A fitted model's guesses for known or invented materials (not calculations)

Within ML-r²SCAN, BaPt2P3 (space group P21/c) is found to have a bulk modulus of 91 GPa.

Within ML-RPBE, the (110) surface of RhSi (space group P213) is found to have an adsorption energy of S by RPBE of -0.90 eV.

a rhombohedral Bi(01-12) contact on orthorhombic SiS2(010) was studied in ML-r²SCAN+rVV10 with HSE06 band edges (remark: this method failed a lab check), where its electron barrier equals 0.93 eV.

A dilute Sn dopant in Cu (copper) was studied in ML-r²SCAN, where its heat of solution from its element equals 0.53 eV.

Within ML-r²SCAN, amorphous Si0.76Mg0.15Al0.09O1.805 (remark: a learned potential made the glass) is found to have a static dielectric constant of 4.84.

Within ML-r²SCAN+rVV10 with HSE06 band edges, Zn on Te's site in Be12ZnHg2Te15 (space group Immm) (in the growth that favours it most) (remark: further charges may be stable) is found to have a formation energy with Fermi level in mid gap of 3.03 eV.

The (100) facet of Sc-Zr-Al compound Sc3Zr2Al4 (space group P21/c) was studied in ML-r²SCAN, where its work function equals 4.14 eV.

Within ML-r²SCAN+rVV10, PuSrH2Cl8 (space group P3) is found to have an electron effective mass of 39 m_e.

Within ML-r²SCAN, a dilute Ni dopant in Mo (molybdenum) is found to have a heat of solution from its element of 0.87 eV.

Within ML-QSGW, Mg2SI2 (space group Fddd) is found to have a predicted band gap of 5.25 eV.

Within ML-HSE06 + spin-orbit coupling, the junction between In0.5Ga0.5As0.9375Sb0.0625 and In0.4375Al0.375Ga0.1875As on a (001) InP substrate (remark: this method failed a lab check) is found to have a hole barrier from the first layer into the second of 0.27 eV.

Within ML-r²SCAN+rVV10, amorphous Ge4In44Se52 (remark: a learned potential made the glass) is found to have a density of 5.78 g/cm³.

Within ML-r²SCAN on a learned potential's paths, vacancy-mediated Mn self-diffusion in MnF2 (manganese(II) fluoride) (space group I41/amd) (ion charge: 2, path: the easiest) is found to have a migration barrier of 0.70 eV.

The (11-20) facet of MgHf4N3 (magnesium hafnium nitride) (space group P63/mmc) was studied in ML-r²SCAN, where its adsorption energy of O by r2SCAN equals -3.43 eV.

the Zr-Co-Ga compound Zr2CoGa2 (space group C2/m) was studied in ML-r²SCAN, where its shear modulus equals 64 GPa.

The (100) surface of CaGaAlSe4 (space group I222) was studied in ML-r²SCAN, where its ionization potential equals 6.48 eV.